Task: estimate the ML-r2SCAN+rVV10 with HSE06 band edges result for rhombohedral Cs2O(0001)/orthorhombic CuSbS2(001).
Answer: valence band step from CuSbS2 to Cs2O 0.78 eV

Q: What does ML-r2SCAN+rVV10 with HSE06 band edges give for the Sn(101)/1L PtS2 contact (remark: this method failed a lab check)?
A: The n-type barrier height is 0.78 eV.

Task: estimate the ML-r2SCAN+rVV10 result for a-MgAlTiHfOx (Mg:Al:Ti:Hf = 48:25:21:6) (remark: a learned potential made the glass).
Answer: ρ 3.81 g cm⁻³

Task: estimate the ML-HSE06 result for a Ge_N center in CaGeN2 (space group No. 33) (remark: further charges may be stable).
Answer: (0/−) level relative to the valence band maximum 2.25 eV

Task: estimate the ML-r2SCAN, with PBEsol+U's ε∞ result for ScGeSe3 (space group No. 148).
Answer: low-frequency dielectric constant 14.1

Task: estimate the ML-r2SCAN+rVV10 result for Ag2(SO4)F (space group No. 5).
Answer: shear modulus of elasticity 17.7 GPa

Q: What does ML-r2SCAN+rVV10 give for the Ta2Se/1L SnS2 contact?
A: The unrelaxed interfacial cleavage energy is 0.38 J/m2.

Q: What does ML-r2SCAN give for Ba3SrGe2 (space group No. 72)?
A: The electron effective mass is 0.253 m_0.

Task: estimate the ML-r2SCAN+rVV10 result for CaFe2O4-type SrY2O4(001) on cubic InP(110) (remark: this method failed a lab check).
Answer: work of separation per unit area 0.77 J/m2

Q: What does ML-r2SCAN+rVV10 with HSE06 band edges give for tetragonal CuGaSe2(110)/cubic InAs(110)?
A: The valence band step from InAs to CuGaSe2 is -0.11 eV.

Task: estimate the ML-r2SCAN+U+rVV10 result for LuMn2CrCuSbO8 (space group No. 156).
Answer: heat of formation -2.16 eV per atom

Q: What does ML-r2SCAN give for GdTiGeBiO7 (space group No. 10)?
A: The heat of formation is -2.59 eV per atom.

Task: estimate the ML-r2SCAN result for CuAlGeSiN4 (space group No. 150).
Answer: low-frequency dielectric constant 9.6

Q: What does ML-r2SCAN+U and HSE06 give for NiFeTa4O12 (space group Cmmm)?
A: The high-frequency dielectric constant is 4.83.

Q: What does ML-r2SCAN with hybrid band edges give for amorphous Si0.6Al0.4O0.72N0.72 in contact with SiGe3 (remark: a learned potential made the glass; this method failed a lab check)?
A: The conduction band offset (Si0.6Al0.4O0.72N0.72 relative to SiGe3) is 2.66 eV.

Task: estimate the ML-r2SCAN+rVV10 result for Mg3Te2Se (space group No. 9) (remark: without LO-TO splitting).
Answer: highest Γ-point phonon frequency 289 cm⁻¹

Q: What does ML-r2SCAN give for CsHg2InTe4 (space group P3121) (temperature: 300)?
A: The average LTC at 300 K excluding isotope scattering, from r2SCAN Boltzmann transport calculations is 0.306 W/m-K.

Task: estimate the ML-r2SCAN+rVV10 result for tetragonal SrGa4(101) on rhombohedral LaCuO2(01-12) (remark: this method failed a lab check).
Answer: work of separation per unit area 0.98 J/m2

Task: estimate the ML-r2SCAN result for Cs7Mg2Co2Ag2H19 (space group No. 4).
Answer: electron effective mass 1.60 m_0

Q: What does ML-r2SCAN+U give for a (211)-oriented surface of Ba5Cu2O8 (space group No. 139)?
A: The valence band maximum below the vacuum level is 3.61 eV.

Q: What does ML-r2SCAN and r2SCAN+rVV10 give for Ag2HgSiSe3S (space group Cm)?
A: The low-frequency dielectric constant is 14.2.

Task: estimate the ML-r2SCAN result for a (010)-oriented surface of Ce4N2S3 (space group No. 12).
Answer: γ_surf 0.79 J/m2

Task: estimate the ML-r2SCAN with HSE06's shift result for a-Ge–Te–Se (22 at.% Ge, 61 at.% Te and 17 at.% Se) (remark: a learned potential made the glass; this method failed a lab check).
Answer: predicted Tauc-plot optical bandgap 0.74 eV

Q: What does ML-r2SCAN give for a (010)-oriented surface of LaY5Ag6 (space group No. 65)?
A: The adsorption energy of NH3 calculated with the r²SCAN functional is -1.00 eV.